A fitted model's guesses for known or invented materials (not first-principles results):

Within ML-r2SCAN, monoclinic C4H7KO6(13-3) surface (space group #9) (from the bulk band edges) is found to have an ionization potential of 6.34 eV.

Within ML-r2SCAN, the (10-11) surface of OsBeSi (space group P3112) (from the bulk band edges) is found to have an ionization potential of 4.69 eV.

cubic CaSb2O4(100) surface (space group #227) (from the bulk band edges) was studied in ML-r2SCAN+U, where its ionization potential equals 5.27 eV.

orthorhombic Sr2YSbTe5(010) surface (space group #36) (from the bulk band edges) was studied in ML-r2SCAN+rVV10, where its ionization potential equals 5.22 eV.

Within ML-HSE06, orthorhombic BaSc2S4(100) surface (space group #62) (from the bulk band edges) is found to have an ionization potential of 4.74 eV.

Within ML-HSE06, hexagonal BaHgO2(0001) surface (space group #182) (from the bulk band edges) is found to have an ionization potential of 4.91 eV.

monoclinic Sr3NdRu2O9(130) surface (space group #15) (from the bulk band edges) was studied in ML-r2SCAN (remark: 4f levels left out), where its ionization potential equals 4.44 eV.

Within ML-r2SCAN, monoclinic Ca2TiGeO6(001) surface (space group #14) (from the bulk band edges) is found to have an ionization potential of 5.53 eV.